Estimated by a model fitted to DFT

compound; symmetry; system; theory; migration barrier [eV]
ZrO2 (zirconium oxide); P4_2/nmc, tetragonal; Vac_Zr-mediated Be_Zr diffusion, tetragonal, q = -6; estimated DFT (r2SCAN); 2.2
LiTaO3; R3c; Ge migration by the interstitial mechanism, rhombohedral, charge +4; estimated DFT (r2SCAN); 2.51